Surrogate-model predictions

surrogate r2SCAN+rVV10 run on tetragonal WB(001)/B2 ErMg(110) interface finished: interfacial work of separation = 3.43 J/m2
surrogate r2SCAN+rVV10 run on tetragonal MoSi2(101)/rhombohedral AgScO2(0001) interface (remark: this method failed a lab check: work of separation) finished: interfacial work of separation = 2.11 J/m2
surrogate r2SCAN+rVV10 run on I4/mcm SrS2(112) on F-43m BAs(110) finished: interfacial work of separation = 0.81 J/m2
surrogate r2SCAN+rVV10 run on cubic Na2Se(111)/tetragonal PbTiO3(100) interface finished: interfacial work of separation = 0.92 J/m2
surrogate r2SCAN+rVV10 run on P21/c Ba2Bi2O5(100) on R-3m RbNdO2(0001) finished: interfacial work of separation = 0.44 J/m2
surrogate r2SCAN+rVV10 run on P63/mmc BaAgSb(10-12) on Pnma BaCu2Se2(001) finished: interfacial work of separation = 1.35 J/m2
surrogate r2SCAN+rVV10 run on F-43m TiNiSn(110) on R-3m SrZrN2(10-14) finished: interfacial work of separation = 1.6 J/m2
surrogate r2SCAN+rVV10 run on Heusler Co2FeGa(111)/monoclinic TaAs2(20-1) interface finished: interfacial work of separation = 3.24 J/m2
surrogate r2SCAN+rVV10 run on marcasite-type CuSe2(010)/hexagonal Ru(10-10) interface finished: interfacial work of separation = 2.99 J/m2
surrogate r2SCAN+rVV10 run on C15 HfMo2(111)/monoclinic TiS3(10-1) interface (remark: this method failed a lab check: work of separation) finished: interfacial work of separation = 4.03 J/m2
surrogate r2SCAN+rVV10 run on Fm-3m LaMg3(100) on I-42d CaGeN2(001) (remark: this method failed a lab check: work of separation) finished: interfacial work of separation = 2.68 J/m2
surrogate r2SCAN+rVV10 run on hexagonal NbSe2(0001)/hexagonal MnSb(10-10) interface finished: interfacial work of separation = 0.55 J/m2
surrogate r2SCAN+rVV10 run on Pm-3m SmRh(110) on Pm-3m ScAl3(110) finished: interfacial work of separation = 2.76 J/m2
surrogate r2SCAN+rVV10 run on orthorhombic IrGe(001)/kesterite Cu2ZnSnS4(100) interface (remark: this method failed a lab check: work of separation) finished: interfacial work of separation = 1.5 J/m2
surrogate r2SCAN+rVV10 run on fcc Cu(110)/rock-salt LiH(100) interface (remark: this method failed a lab check: work of separation) finished: interfacial work of separation = 1.26 J/m2
surrogate r2SCAN+rVV10 run on Ba(110) on NiSi(210) (MnP structure) (remark: this method has passed no lab check, and failed one on pairs that react) finished: interfacial work of separation = 2.3 J/m2
surrogate r2SCAN+rVV10 run on trigonal Ta2C(10-10)/tetragonal FeNi(100) interface finished: interfacial work of separation = 4.92 J/m2
surrogate r2SCAN+rVV10 run on fcc Al(100)/orthorhombic Y3Ge5(011) interface finished: interfacial work of separation = 1.75 J/m2
surrogate r2SCAN+rVV10 run on cubic Xe(110)/cubic KBr(100) interface finished: interfacial work of separation = 0.11 J/m2
surrogate r2SCAN+rVV10 run on cubic FeNi3(100)/orthorhombic Pd7Se4(010) interface finished: interfacial work of separation = 3.11 J/m2
surrogate r2SCAN+rVV10 run on fcc Pt(100)/cubic GaP(110) interface (remark: this method failed a lab check: work of separation) finished: interfacial work of separation = 3.67 J/m2
surrogate r2SCAN+rVV10 run on I4/mcm Mo5Si3(101) on R-3 SbI3(10-11) (remark: this method failed a lab check: work of separation) finished: interfacial work of separation = 2.02 J/m2
surrogate r2SCAN+rVV10 run on tetragonal WB(001)/orthorhombic RuSb2(101) interface (remark: this method failed a lab check: work of separation) finished: interfacial work of separation = 2.71 J/m2
surrogate r2SCAN+rVV10 run on rhombohedral Ca2PI(0001)/chalcopyrite AgAlTe2(101) interface finished: interfacial work of separation = 0.22 J/m2
surrogate r2SCAN+rVV10 run on Fm-3m DyH2(110) on C2/c LiTa3O8(110) (remark: this method failed a lab check: work of separation) finished: interfacial work of separation = 1.71 J/m2
surrogate r2SCAN+rVV10 run on P63/mmc Hf(10-10) on Pbcn MgNb2O6(110) (remark: this method failed a lab check: work of separation) finished: interfacial work of separation = 3.09 J/m2
surrogate r2SCAN+rVV10 run on film of Be(0001) on Y2SiO5(001) (X2 oxyorthosilicate type) (remark: this method failed a lab check: a work of adhesion's change between two substrates) finished: interfacial work of separation = 1.09 J/m2
surrogate r2SCAN+rVV10 run on fcc Ni(110)/orthorhombic BiInO3(010) interface (remark: this method failed a lab check: work of separation) finished: interfacial work of separation = 2.17 J/m2
surrogate r2SCAN+rVV10 run on tetragonal ZnGa2Se4(001)/cubic Ge(100) interface finished: interfacial work of separation = 1.5 J/m2
surrogate r2SCAN+rVV10 run on Pca21 ZrO2(100) on P21/m PbTi3O7(001) finished: interfacial work of separation = 1.61 J/m2
surrogate r2SCAN+rVV10 run on tetragonal Cr5B3(101)/monoclinic CoGe(110) interface finished: interfacial work of separation = 4.51 J/m2
surrogate r2SCAN+rVV10 run on Cmcm Pd3S(111) on Im-3m Mo(100) finished: interfacial work of separation = 4.57 J/m2